ML estimates for known or invented materials (not simulated directly)

Compound	Space group	Theory	E_f [eV per atom]
orthorhombic PtNi₄Sc	#65	ML-r²SCAN	-0.4